Ge/Zn0.5Cd0.5S on ZnSe(001)
functional: ML-HSE06 + SOC
remark: this method failed a lab check
electron barrier from the first layer into the second: -0.19 eV